Properties predicted by machine learning for materials that may not exist:

compound  symmetry  functional  remark  result
K3Zr2Ti18N21  R-3m  ML-r²SCAN  -  predicted energy band gap 0.0 eV
a-SiCaSrOx (Si:Ca:Sr = 62:29:9)  -  ML-r²SCAN+rVV10  a learned potential made the glass  mass density 2.8 g/cm³
film of cubic KBr(100) on tetragonal ZnSnAs2(110)  -  ML-r²SCAN+rVV10  this method failed a lab check  interface separation energy 0.2 J/m^2
1L-BiOBr/Cd(0001)  -  ML-r²SCAN+rVV10 with HSE06 band edges  this method failed a lab check  electron barrier height -0.4 eV